Neural-network predictions for real and hypothetical materials (not simulated directly):

* Cu2HgSiTe3Se (space group Cm, no. 8), absolute temperature 300 K: ML-r2SCAN+rVV10 specific-heat-weighted anharmonic phonon linewidth in percent of frequency 3.07